Estimated by a model fitted to DFT

| Formula | Theory | Remark | Work of separation W$_{sep}$ [J/m^2] |
|---|---|---|---|
| CoSi$_{2}$ (111) (fluorite type)–Sr (001) interface | surrogate r²SCAN+rVV10 | this method has passed no lab check, and failed one on pairs that react | 2.04 |
| P4/mbm Ta$_{3}$B$_{2}$ (110) on top of P2$_{1}$/c LaTaO$_{4}$ (100) | surrogate r²SCAN+rVV10 | this method failed a lab check: work of separation | 1.81 |
| Fm-3m YH$_{2}$ (111) on top of Fd-3m LaMg$_{2}$ (100) | surrogate r²SCAN+rVV10 | - | 1.26 |
| Pmmn RuB$_{2}$ (100) on top of P6/mmm BaAg$_{5}$ (10-10) | surrogate r²SCAN+rVV10 | - | 2.34 |
| PtSi (210) (MnP type)–Cu (111) interface | surrogate r²SCAN+rVV10 | this method has passed no lab check, and failed one on pairs that react | 2.7 |
| V-terminated SrVO$_{3}$ (001) (cubic perovskite type)–Cu (111) interface | surrogate r²SCAN+rVV10 | this method has passed no lab check, and failed one on pairs that react | 1.31 |
| Pm-3n Mo3Si(110) on Pm-3m FeNi3(110) | surrogate r²SCAN+rVV10 | - | 5.13 |
| R-3m Bi2Te2S(0001) on R-3 YI3(0001) | surrogate r²SCAN+rVV10 | - | 0.22 |
| F-43m AlSb (100) on top of Pnnm OsSb$_{2}$ (110) | surrogate r²SCAN+rVV10 | - | 1.17 |
| I4/mcm W$_{5}$Si$_{3}$ (110) on top of P3$_{1}$21 AlAsO$_{4}$ (10-12) | surrogate r²SCAN+rVV10 | this method failed a lab check: work of separation | 2.96 |
| Fd-3m LaRh$_{2}$ (110) on top of R-3c LaCuO$_{3}$ (10-14) | surrogate r²SCAN+rVV10 | - | 3.97 |
| R-3m KYS$_{2}$ (10-14) on top of Pnnm InS (010) | surrogate r²SCAN+rVV10 | - | 0.87 |
| Pnma Ni$_{2}$Si (101) on top of Im-3m Mo (111) | surrogate r²SCAN+rVV10 | - | 4.55 |
| P6$_{3}$mc CdBr$_{2}$ (0001) on top of Fm-3m LuN (100) | surrogate r²SCAN+rVV10 | - | 0.5 |
| Fm-3m ZrC (100) on top of Im-3m Na (100) | surrogate r²SCAN+rVV10 | - | 0.8 |
| P6/mmm TaB$_{2}$ (10-11) on top of P6$_{3}$/mmc Mg (0001) | surrogate r²SCAN+rVV10 | - | 1.91 |
| P4/mmm PdHg (111) on top of Cmcm TiSi$_{2}$ (001) | surrogate r²SCAN+rVV10 | - | 2.6 |
| P63/mmc MgMoN2(10-12) on F-43m VFeSb(100) | surrogate r²SCAN+rVV10 | - | 2.65 |
| I4/mmm Pt$_{2}$Si (101) on top of Im-3m Li (110) | surrogate r²SCAN+rVV10 | - | 2.73 |
| Pm-3m RuAl (110) on top of C2/m Pt$_{3}$Si (110) | surrogate r²SCAN+rVV10 | - | 4.06 |
| Fm-3m Ir (100) on top of P4/nmm WO$_{3}$ (001) | surrogate r²SCAN+rVV10 | this method failed a lab check: work of separation | 1.01 |
| Fm-3m HfN(100) on Pnma TiB(001) | surrogate r²SCAN+rVV10 | - | 4.99 |
| Fd-3m LuIr$_{2}$ (110) on top of P4/mmm CoPt (101) | surrogate r²SCAN+rVV10 | - | 3.62 |
| P-3m1 Ti2O(01-11) on Fd-3m CoAl2O4(100) | surrogate r²SCAN+rVV10 | this method failed a lab check: work of separation | 3.17 |
| Pm-3m SrMg (100) on top of P3$_{1}$21 BaZnO$_{2}$ (01-12) | surrogate r²SCAN+rVV10 | this method failed a lab check: work of separation | 1.21 |
| Pm-3m HoTl(110) on R-3c LaCuO3(10-14) | surrogate r²SCAN+rVV10 | - | 4.46 |
| I222 Ag$_{2}$BaSnS$_{4}$ (010) on top of P6$_{3}$/mmc MnTe (0001) | surrogate r²SCAN+rVV10 | - | 1.06 |
| P6/mmm LaGa$_{2}$ (0001) on top of P4$_{2}$/mnm MoO$_{2}$ (101) | surrogate r²SCAN+rVV10 | - | 2.99 |
| Pnma ScAlO$_{3}$ (100) on top of Pnma Sr$_{3}$GeO (100) | surrogate r²SCAN+rVV10 | - | 1.23 |
| Pm-3m CoGa (110) on top of Pm-3m YMg (110) | surrogate r²SCAN+rVV10 | - | 2.67 |
| P4$_{1}$2$_{1}$2 SiO$_{2}$ (101) on top of I-42d ZnGeP$_{2}$ (110) | surrogate r²SCAN+rVV10 | - | 1.71 |
| Fm-3m NdSb(100) on Fm-3m CoSi2(111) | surrogate r²SCAN+rVV10 | - | 1.77 |